Estimated by a model fitted to DFT

Crystal; Symmetry; System; Method; Result
diamond (C); -; Ca atom occupying a C site next to N on the C site; ML-estimated HSE06; Fermi-level-dependent binding energy at the valence band's top 1.81 eV
monoclinic ZrO2; -; complex of a copper atom occupying a zirconium site and a nickel interstitial; surrogate HSE06; binding energy evaluated at the host's own trapped hole's level 0.8 eV
diamond-cubic Ge; Fd-3m; Mg on Ge's site next to interstitial vanadium (V, which isn't a vacancy); estimated hybrid DFT (HSE06); binding energy Eb (positive means attraction) for Mg_{Ge}^{2-} + vanadium_{i}^{2+} ⇌ (Mg_{Ge}–vanadium_{i})^{0} 1.47 eV
rhombohedral LaAlO3; -; complex of B substituting for La and S in place of one O atom; estimated HSE06; binding energy (positive if they attract) (B_La(-2) + S_O(0) → B_La–S_O(-2)) 1.46 eV